Estimates, from a fitted model

For each compound: ML-estimated work function [electronvolts]; ML-estimated Debye temperature [K]; ML-estimated melting temperature [K]; ML-estimated enthalpy of formation ΔH_f [eV/atom]
CuO0.5S0.83 [Fd-3m, no. 227] is 5.32 263 868 -0.38
Ge2Sb2O5 is 5.15 311 1064 -1.49
strontium lanthanum manganese oxide (Sr0.13La0.87MnO3) is 4.42 456 1996 -2.96
PbP2S6 is 4.76 208 909 -0.36
GaSbSe4 is 5.24 180 887 -0.41
Sb0.95P0.05 is 4.61 206 769 -0.02
lanthanum calcium boride (La0.73Ca0.27B6) is 2.62 796 2841 -0.49
neodymium strontium iron oxide (Nd0.58Sr0.42FeO3) is 4.65 469 1794 -2.60
Ce0.97Yb0.03Si6.2 is 4.21 449 1370 -0.26
LiCo2Se5 is 4.92 266 1037 -0.53
Hf3Au8 is 4.72 223 1803 -0.53
InGaSb0.2P1.8 is 4.86 339 1243 -0.39
intermetallic Sc5Sn4 is 3.89 303 1701 -0.76
strontium iron manganese phosphide (SrFe1.9Mn0.1P2) [I4/mmm, no. 139] is 3.30 391 1660 -0.83
Be3Te5Se4 is 4.95 215 910 -0.35
GeH6CNF3 is 5.06 277 350 -0.98
lanthanum telluride (LaTe6) is 4.78 153 944 -0.62
RbFeAs is 2.06 202 1128 -0.38
CsOs2As2 is 1.42 203 1636 -0.23
InCl3 (indium(III) chloride) is 5.45 166 681 -1.40
ZrC2 is 4.55 640 2803 -0.48
SrAl2S4 (strontium thioaluminate) is 4.94 337 1545 -1.74
P0.9958Se0.0042 is 4.27 300 892 -0.03
intermetallic IrBa is 1.99 129 1484 -0.22